Surrogate-model predictions

TaAs(001) (I41md)/HfSiO4(101) (I41/amd) | ML-r2SCAN+rVV10 (remark: this method failed a lab check: work of separation) | ideal work of separation (W_sep): 1.8 J/m²
V3B2(110) (P4/mbm)/MoSi2(101) (I4/mmm) | ML-r2SCAN+rVV10 | ideal work of separation (W_sep): 4.5 J/m²
ScPtSb(110) (F-43m)/KCl(110) (Fm-3m) | ML-r2SCAN+rVV10 | ideal work of separation (W_sep): 0.8 J/m²
W5Si3-structured W5Si3(101) covered by CoAl(110) | ML-r2SCAN+rVV10 (remark: this method has passed no lab check, and failed one on pairs that react) | separation work: 4 J/m²
Ti6Ge5(110) (Ibam)/ZrNi3(0001) (P63/mmc) | ML-r2SCAN+rVV10 | ideal work of separation (W_sep): 3.8 J/m²
Ti5Al2C3(0001) (R-3m)/Li2S(110) (Fm-3m) | ML-r2SCAN+rVV10 (remark: this method failed a lab check: work of separation) | ideal work of separation (W_sep): 1.5 J/m²
KMgF3(100) (Pm-3m)/LiCoO2(10-14) (R-3m) | ML-r2SCAN+rVV10 | ideal work of separation (W_sep): 1.7 J/m²
SrN6(011) (Fddd)/Ge(100) (Fd-3m) | ML-r2SCAN+rVV10 | ideal work of separation (W_sep): 0.4 J/m²
LiPd(10-10) (P-6m2)/Mo5Si3(110) (I4/mcm) | ML-r2SCAN+rVV10 | ideal work of separation (W_sep): 3.6 J/m²
In(110) (I4/mmm)/TeO2(100) (P41212) | ML-r2SCAN+rVV10 (remark: this method failed a lab check: work of separation) | ideal work of separation (W_sep): 0.8 J/m²
CuAl2-structured Ni2B(101) covered by Mo(110) | ML-r2SCAN+rVV10 (remark: this method has passed no lab check, and failed one on pairs that react) | separation work: 5 J/m²
Mg(0001) (P63/mmc)/Li2CN2(101) (I4/mmm) | ML-r2SCAN+rVV10 (remark: this method failed a lab check: work of separation) | ideal work of separation (W_sep): 0.3 J/m²